Within ML-r2SCAN+U, orthorhombic Cs₅LiNiGe₂O₈ in Ima2, orthorhombic (at 300 kelvin) is found to have a phononic thermal diffusivity of 0.40 mm²/s. Within ML-r2SCAN+rVV10 shifted to the HSE06 gap, Mg2SCl2 in R-3m is found to have a lowest photon energy with direct absorption coefficient α_dir ≥ 1 μm⁻¹ of 5.65 eV. hexagonal GeS₂ (germanium disulphide) in P6₃/mmc, hexagonal was studied in ML-r2SCAN with spin–orbit coupling, where its spin-splitting coefficient αVB equals 0.0000 eV Å. tetragonal SrCo₂Ag₂B in P4/mmm, tetragonal was studied in ML-r²SCAN, where its imaginary dielectric function ε2 (interband only) at 0.5 eV equals 37.2. SrAg2Se2 in I41/amd was studied in ML-r²SCAN, where its crystal binding energy relative to isolated atoms equals 3.47 eV/atom. monoclinic Ba₂Ni(BO₃)₂ in C2/m, monoclinic was studied in ML-r²SCAN, where its widest phononic band gap equals 226 cm^-1. trigonal NaCuFeAlO₄ in P3m1, trigonal was studied in ML-r2SCAN+U, where its maximum local magnetic moment equals 3.82 μB. orthorhombic Li₂CaAg in Pnna, orthorhombic was studied in ML-r²SCAN, where its imaginary dielectric function ε2 (interband only) at 5 eV equals 2.20.